* rhombohedral GaAuSr2 (R3m, no. 160): ML-r2SCAN+rVV10 (remark: probably metallic, and in good metals electrons carry most of the heat) minimum phonon thermal conductivity 0.275 W/(m K)
* Ag(111)/NaTaO3(010) interface: ML-r2SCAN+rVV10 (remark: this method failed a lab check) work of adhesion Wad (at most 2γ_metal) 0.52 J/m^2
* tetragonal Zn2NaBO4 (I-42m, no. 121): ML-DFT-r2SCAN maximum longitudinal piezoelectric strain constant 5.3 pC/N
* Sb(0001)/B-terminated Ta2B(001) interface: ML-r2SCAN+rVV10 (remark: this method failed a lab check) Young's contact angle 0 degrees
* tetragonal BiHfTi2 (P4/mmm, no. 123): ML-DFT-r2SCAN energy width ΔE of the hyperbolic window 0.000 eV
* Li4Ga4Cu2SbIr (R3): ML-r2SCAN+rVV10 atomic volume 14.8 Å³ per atom
* tetragonal Pt2Rh (I4/mmm, no. 139): ML-DFT-r2SCAN imaginary part of the interband dielectric function at 3 eV 13.3
* SrZrV2O8 (I-4m2), V on Zr's site, in the growth that favours it most: ML-r2SCAN with HSE06 band edges (remark: further charges may be stable) formation energy in the 0 charge state with the Fermi level at the valence band maximum 2.21 eV